Estimated by a model fitted to DFT

| Crystal | Method | Remark | Work of separation [J/m²] |
|---|---|---|---|
| C2/m TaSb2(10-1) on I4/mcm Co2B(211) | surrogate r2SCAN+rVV10 | - | 2.19 |
| RbO(001) with a LaPd₃(110) overlayer | surrogate r2SCAN+rVV10 | this method failed a lab check: work of separation | 0.57 |
| SrSn(111) with a Ti(10-11) overlayer | surrogate r2SCAN+rVV10 | - | 2.14 |
| trigonal SiO₂(10-10) with a HoAuSn(110) overlayer | surrogate r2SCAN+rVV10 | - | 2.67 |
| PtGe(001) with a CoGe(110) overlayer | surrogate r2SCAN+rVV10 | - | 2.95 |
| Pd(100) with a NdPt₂(111) overlayer | surrogate r2SCAN+rVV10 | - | 3.99 |
| Ba₃In₂O₆(001) with an YPO₄(110) overlayer | surrogate r2SCAN+rVV10 | - | 0.72 |
| GeSe(100) with a Sr₂PdO₃(101) overlayer | surrogate r2SCAN+rVV10 | - | 0.83 |
| Y₂C(0001) with an YGe₃(021) overlayer | surrogate r2SCAN+rVV10 | - | 2.46 |
| P6/mmm AlB2(0001) on Fm-3m PtSn2(111) | surrogate r2SCAN+rVV10 | - | 1.18 |
| Mn₂Au(001) with a ZrGe₂(010) overlayer | surrogate r2SCAN+rVV10 | - | 2.91 |
| WC(11-20) with a Sn(110) overlayer | surrogate r2SCAN+rVV10 | - | 2.68 |